Surrogate-model predictions

We ran ML-DFT-r2SCAN on the (120) surface of Mg7SiC15 (Fmm2) (from the bulk band edges) and found that its ionization energy is 4.01 eV.